Q: What does an ML model of a dielectric-dependent hybrid+SOC give for a β-Ga1.75In0.25O3/β-Ga1.5In0.5O3 heterostructure (substrate: β-Al0.5In0.25Ga1.25O3(−201)) (remark: this method failed a lab check)?
A: The conduction-band edge of β-In0.5Ga1.5O3 above that of β-In0.25Ga1.75O3 is -0.10 eV.

Task: estimate the ML-r2SCAN+rVV10 result for C16H20AgN4NaO4S6 in P-1.
Answer: G-modulus 5.7 GPa